Predictions of a model fitted to DFT for real and hypothetical materials (not simulated directly).

We ran ML-r2SCAN on B-doped hcp-Co at 750 K and found that its grain boundary segregation free energy is -1.28 eV.
When LaNi3Al9 (space group R32) is calculated with ML-r2SCAN, the electron-phonon resistivity at 300 K is 14.4 μΩ cm.
When Cs2PdBi2 (space group Cmcm) is calculated with ML-r2SCAN and r2SCAN+rVV10, the optical permittivity ε_opt is 9.4.
When rhombohedral ordered MgTe0.5S0.5 (space group No. 160) is calculated with ML-DD-r2SCANH with spin-orbit coupling, the estimated bandgap energy is 2.95 eV.
When P-3m1 Co2AlSi2 (11-20)/Pm-3m BaZrO3 (100) is calculated with ML-r2SCAN+rVV10 with HSE06 band edges (remark: this method failed a lab check), the n-type Schottky barrier is 1.54 eV.
We ran ML-r2SCAN+rVV10 on orthorhombic ordered Hg0.25Zn0.75S (space group No. 31) and found that its estimated bandgap energy is 1.77 eV.
When F-43m TiNiSn(110) on P42/nmc HfO2(001) is calculated with ML-r2SCAN+rVV10 (remark: this method failed a lab check), the ideal work of separation is 1.76 J/m².
When a-Si$_{0.86}$Sr$_{0.08}$Hf$_{0.06}$O$_{x}$N$_{y}$ (N/(N+O) = 0.79) is calculated with ML-r2SCAN (remark: a learned potential made the glass), the static dielectric constant is 9.3.
When Al0.75Ga0.25As/In0.5625Al0.0625Ga0.375P on GaAs(001) is calculated with ML-HSE06 + SOC (remark: this method failed a lab check), the conduction-band edge of In0.5625Al0.0625Ga0.375P above that of Al0.75Ga0.25As is -0.11 eV.
When a pair of Ni_In and In_Ni antisite defects in monoclinic InNiBaF7 (space group No. 15) (charge: 0) is calculated with ML-r2SCAN, the swap energy ΔE_swap for two nearby atoms is 0.80 eV.
We ran ML-r2SCAN+rVV10 on an Immm LiC (101)/Pnma Ni2Si (001) junction (remark: this method failed a lab check) and found that its ideal work of separation is 1.71 J/m².
When monoclinic C10H18FNO3 (space group No. 4) is calculated with ML-HSE06, the estimated bandgap energy is 6.72 eV.
We ran ML-r2SCAN on triclinic Cd6Ca3Sb2P4 (space group No. 1) and found that its orientation-averaged linear expansion coefficient α(300 K) is 14.4 ppm/K.
We ran ML-DD-r2SCANH with spin-orbit coupling on monoclinic C7H9AuCl2N (space group No. 12) and found that its estimated bandgap energy is 3.81 eV.
We ran ML-HSEsol on monoclinic HgSrSe2 (space group No. 12) and found that its estimated bandgap energy is 2.30 eV.
We ran ML-HSE06 + SOC on the GaAs0.3125Sb0.6875/Cd0.6875Mg0.3125S0.9375Te0.0625 heterojunction, strained to InP (001) (remark: this method failed a lab check) and found that its valence-band edge of GaAs0.3125Sb0.6875 above that of Cd0.6875Mg0.3125S0.9375Te0.0625 is 1.86 eV.